Machine-learning estimates, not calculations

We ran surrogate r2SCAN+rVV10 on I41md NbP(001) on P42/mnm NiF2(100) (remark: this method failed a lab check: work of separation) and found that its interfacial work of separation is 1.32 J/m^2.